Calculated results with some random noise added

α-Al2O3, C at a site normally held by O immediately neighbouring Cl on the O sublattice
functional: approximate HSE06
remark: C_O–Cl_O(+7) has rearranged away from the named sites; C_O–Cl_O(+7) may not be converged; C_O–Cl_O(+5) may not be converged; the host may rearrange around C_O–Cl_O(+5); the host may rearrange around C_O–Cl_O(+7)
+7/+5 level, VBM-referenced: 0.92 eV

HfZrO4 [Pc], Ti-on-Hf substitution and Al at a site normally held by Hf side by side, an ordered alloy
functional: approximate HSE06
remark: Al_Hf–Ti_Hf can rearrange into a lower defect
thermodynamic charge transition level (-1/-2) from the valence band: 3.74 eV